Estimates from a network trained on simulations for real and hypothetical materials:

ML-DFT-HSE06 run on Nd2SiO4Se in Pbcm, No. 57 finished: optical dielectric constant = 4.6
ML-DFT-r2SCAN run on Pd2IrIn in P4/mmm, (110) surface finished: WF = 4.5 eV
ML-r2SCAN on a learned potential's paths run on Sn5In2Zr3Hf3 in Pm-3m, No. 221, vacancy-mediated Hf self-diffusion, path: the easiest finished: activation barrier for hopping = 1.8 eV
ML-DFT-r2SCAN run on Re4W3Ta2Ti in R-3m, No. 166 finished: ħω_p = 4.8 eV
ML-r2SCAN, quasi-harmonic to first order run on Ru4Ge3Si in R3, No. 146 finished: average linear CTE at 300 K (r2SCAN) = 7 ×10⁻⁶ K⁻¹
ML-r2SCAN+D4 run on ZrP in Cmcm, No. 63, (021)-oriented surface finished: WF = 4.3 eV
ML-r2SCAN+rVV10 with HSE06 band edges run on Pnma IrGe(001) on Fm-3m SrS(100) (remark: this method failed a lab check) finished: barrier height Φ_Bn = 1.2 eV
ML-r2SCAN+rVV10 on a learned potential's paths run on TaMn2Se4 in P-1, No. 2, vacancy-mediated Ta self-diffusion, path: the easiest finished: activation barrier for hopping = 1.8 eV
ML-DFT-r2SCAN run on YNaGe2O6 in C2/c, No. 15 finished: static ε_r = 9
ML-DFT-r2SCAN run on ZrO2-Nb2O5-HfO2 glass (molar ratio 61.4:20.5:18.1) (remark: a learned potential made the glass) finished: static k value = 23
ML-r2SCAN+rVV10 run on I4/mcm Co2B(211) on P63/mmc Zr(10-11) (remark: this method failed a lab check) finished: work of interfacial separation = 4.8 J/m²
ML-r2SCAN+U run on Mn7Gd8O24 in P-1, No. 2 finished: bulk modulus = 174 GPa
ML-r2SCAN+rVV10 with HSE06 band edges run on V(110)/1L-MoSSe (S side down) (remark: this method failed a lab check) finished: barrier height Φ_Bn = 0.8 eV
ML-r2SCAN+rVV10 run on WSi2(110)/1L-MoSSe (Se side down) finished: unrelaxed work of separation W_sep = 0.8 J/m²
an ML model of a learned potential run on SrO-SiO2-Ta2O5-Al2O3 glass (molar ratio 42:34.6:14.8:8.6) finished: density ρ = 4.7 g cm⁻³
ML-DFT-r2SCAN run on C7H12AgBrN2O7S in P-1, No. 2 finished: electronic contribution to the dielectric constant from r2SCAN = 2.9